Approximate values from a learned model for known or invented materials (not simulated directly):

ML-r2SCAN gives zinc selenogallate (P-42m, no. 111) a predicted band gap of 1.70 eV. ML-r2SCAN+rVV10 gives a-Te83Se10Ta7 (remark: a learned potential made the glass) a density of 5.73 g/cm³.